formula	space group	theory	result
Ca2(CO3)F2	Pbcn	ML-HSE06 hybrid DFT	electronic part of the relative permittivity (ε_el) 2.44
Ni5V2O8	Immm, #71	ML-r2SCAN+U and HSE06	electronic part of the relative permittivity (ε_el) 5.07
Li2O	Fm-3m, #225	ML-HSE06 hybrid DFT	electronic part of the relative permittivity (ε_el) 2.67
Na2Au2SnS4	P-1, #2	ML-r2SCAN and r2SCAN+rVV10	electronic part of the relative permittivity (ε_el) 5.16
CaGeN2	P2/c, #13	ML-r2SCAN meta-GGA	ion-clamped dielectric constant (r²SCAN) 5.11
MoI2O6	C2/c, #15	ML-HSE06 hybrid DFT	electronic part of the relative permittivity (ε_el) 5.01
ErZn2In5O11	R3, #146	ML-HSE06 hybrid DFT	electronic part of the relative permittivity (ε_el) 3.97
Na2Ca5Zr2S2O16	C2/c, #15	ML-HSE06 hybrid DFT	electronic part of the relative permittivity (ε_el) 3.14
Pb2Ge3O8	Cm, #8	ML-r2SCAN meta-GGA	electronic part of the relative permittivity (ε_el) 4.20
Ac2GeAu2Se6O2	P-1	ML-r2SCAN meta-GGA	electronic part of the relative permittivity (ε_el) 7.52
FrRbSe2	R3m	ML-HSE06 hybrid DFT	electronic part of the relative permittivity (ε_el) 3.42
K2S3	Cmcm, #63	ML-r2SCAN meta-GGA	ion-clamped dielectric constant (r²SCAN) 3.75
K2MgGeTe4	I-4, #82	ML-HSE06 hybrid DFT	electronic part of the relative permittivity (ε_el) 5.52
Al23In8B3P34	P-42m, #111	ML-r2SCANh	electronic part of the relative permittivity (ε_el) 7.75
GePoO4	Pmc21, #26	ML-HSE06, on the structure from r2SCAN+rVV10	ion-clamped dielectric constant from the HSE06 hybrid functional 4.54
AgI3O8	P-4	ML-r2SCAN meta-GGA	electronic part of the relative permittivity (ε_el) 4.30
Ba3TeSe2	Pmn21, #31	ML-r2SCAN and r2SCAN+rVV10	electronic part of the relative permittivity (ε_el) 5.08
Mg8CdSn7O16	Cm, #8	ML-r2SCAN meta-GGA	ion-clamped dielectric constant (r²SCAN) 5.44
SnHfS3	Pnma	ML-HSE06, on the structure from r2SCAN+rVV10	ion-clamped dielectric constant from the HSE06 hybrid functional 7.77
NiV3O8	C2, #5	ML-HSE06 hybrid DFT	electronic part of the relative permittivity (ε_el) 3.72
AcMn2PaO8	I-4	ML-HSE06, on the structure from r2SCAN+U	electronic part of the relative permittivity (ε_el) 5.11
Sr2OSe	P2/m	ML-HSE06 hybrid DFT	electronic part of the relative permittivity (ε_el) 4.09
TaWO4	C2/m, #12	ML-HSE06 hybrid DFT	electronic part of the relative permittivity (ε_el) 5.93
AlGeSe3	P-31m	ML-r2SCAN meta-GGA	ion-clamped dielectric constant (r²SCAN) 7.45
CaZnVF6	P-31c, #163	ML-r2SCAN and HSE06	electronic part of the relative permittivity (ε_el) 2.17
Y2ScAs3S9	R3m, #160	ML-HSE06 hybrid DFT	electronic part of the relative permittivity (ε_el) 6.77
Mg2CdZn2Se5	I-4m2, #119	ML-r2SCANh	electronic part of the relative permittivity (ε_el) 5.21
K2ZnO2	I4/mmm, #139	ML-HSE06 hybrid DFT	electronic part of the relative permittivity (ε_el) 2.63
Ba3Fe2TiO9	P63mc, #186	ML-r2SCAN+U and HSE06	electronic part of the relative permittivity (ε_el) 5.99
Ba2Mg2Bi3	C2/m	ML-r2SCAN meta-GGA	ion-clamped dielectric constant (r²SCAN) 11.9
La2S3	R-3, #148	ML-HSE06 hybrid DFT	electronic part of the relative permittivity (ε_el) 5.28
Cd5Hg4F18	P-42m, #111	ML-r2SCAN meta-GGA	ion-clamped dielectric constant (r²SCAN) 2.96